All results below come from a machine-learned surrogate that estimates what the named method would give; none is a calculation or measurement. Some random noise has been added.

[surrogate DFT-HSE06] The binding energy (positive if they attract) (between neutral defects) for a pair made of phosphorus replacing arsenic and the iron interstitial in zinc-blende BAs is about 1.06 eV.
With exchange and correlation described by surrogate DFT-HSE06, the pairing energy for neutral pair from neutral constituents (energy released on pairing) for Pd on Zr's site next to interstitial Nb in monoclinic ZrO2 (P21/c) is 7.7 eV.
The surrogate DFT-HSE06 functional places the binding energy (> 0 is attractive) for neutral pair from neutral constituents for a Si-for-O substitution next to Cr at an interstitial site in hexagonal lanthana (P-3m1, trigonal) at 3.7 eV.
Checked the surrogate DFT-HSE06 E<sub>bind</sub> (positive means attraction) for neutral pair from neutral constituents for interstitial Mo next to interstitial Ti in wurtzite AlN (P63mc) and got 2.6 eV.
For the binding energy of the complex (neutral pair from neutral constituents, positive means attraction) for Co on Zn's site next to interstitial N in zinc-blende ZnSe (F-43m), the surrogate DFT-HSE06 value is about 3.1 eV.
The surrogate DFT-HSE06 data give the complex binding energy (neutral pair from neutral constituents, energy released on pairing) for the fluorine interstitial paired with aluminum-site molybdenum (F_i–Mo_Al) in θ-Al2O3 as 2.74 eV.
The short answer is that the surrogate DFT-HSE06 association energy (energy released on pairing, with all species neutral) for ML MoS<sub>2</sub> with a single Br atom replacing S sitting right next to an adsorbed Li atom is 0.57 eV.
What does surrogate DFT-HSE06 give for the binding energy of the Au-on-W substitution with a vacancy on the S sublattice as its nearest neighbour in ML WS<sub>2</sub> (remark: all defects neutral)? about 2.06 eV.
The entry for Mn_{i}-Zn_{i} in HfZrO4 (hafnium zirconate) (Pc, No. 7, alloy with ordered site occupancy) records the surrogate DFT-HSE06 binding energy (positive if they attract) (between neutral defects) as about 0.2 eV.
The surrogate DFT-HSE06 data give the binding energy (positive if they attract) (between neutral defects) for the palladium–silicon complex (PdMo–SiMo) in 2H-MoS2 (P63/mmc) as 1.0 eV.
In this work, the E_b (isolated defects minus complex) for neutral defects for a complex of Ni on the N site and a vanadium interstitial in sinoite (Si₂N₂O) at the surrogate DFT-HSE06 level is 2.7 eV.
